Surrogate-model predictions

With estimated HSE06, we obtain for the Fe_Al–Hf_Al complex in θ-Al2O3 (C2/m, No. 12) a binding energy (positive if they attract) (Fe_Al(-1) + Hf_Al(-1) → Fe_Al–Hf_Al(-2)) of 0.38 eV.
Calculations on the C_N–Nb_Al complex in AlN with ML-estimated HSE06 yield a binding energy (positive if they attract) (Fermi level at the valence band's top) of -1.21 eV.
With estimated HSE06, we obtain for the Te_O–Y_Hf complex in ferroelectric orthorhombic HfO2 a binding energy (positive if they attract) (Te_O(+2) + Y_Hf(-1) → Te_O–Y_Hf(+1)) of 0.7 eV.
Calculations on Si on C's site next to interstitial C in C (Fd-3m) with ML-predicted HSE06 yield a binding energy (positive if they attract) (Si_C(0) + C_i(0) → Si_C–C_i(0)) of 1.21 eV.
With ML-estimated HSE06, we obtain for the Be_Zr–La_Hf complex in ordered Hf0.5Zr0.5O2 (Pc, No. 7) (long-range-ordered alloy) a binding energy (positive if they attract) (Be_Zr(+1) + La_Hf(0) → Be_Zr–La_Hf(+1)) of 1.68 eV.
With ML-estimated HSE06, we obtain for the Ga_i–N_i complex in GaN a binding energy (positive if they attract) (Fermi level at the valence band's top) of -1.3 eV.
Calculations on the Nb_Ga–S_O complex in beta-Ga2O3 with ML-HSE06 yield a binding energy (positive if they attract) (Nb_Ga(+2) + S_O(+4) → Nb_Ga–S_O(+6)) of -1.99 eV.
Calculations on the W_Sn–N_i complex in tetragonal rutile SnO2 with estimated HSE06 yield a binding energy (positive if they attract) (W_Sn(+2) + N_i(+1) → W_Sn–N_i(+3)) of -0.34 eV.